Surrogate-model predictions

* Pt3Sn(111)/TiO2(001) (anatase type) stack: estimated r²SCAN+rVV10 (remark: this method failed a lab check: a work of adhesion's change between two substrates) work of separation 0.9 J/m²
* cubic ZnS(110) deposited on monoclinic Ga4GeO8(20-1): estimated r²SCAN+rVV10 work of separation 0.3 J/m²